Surrogate-model predictions

## Fm-3m Co(111) on P4/mmm TaRu(110)
estimated r2SCAN+rVV10 results
ideal work of separation (W_sep): 4.96 J/m^2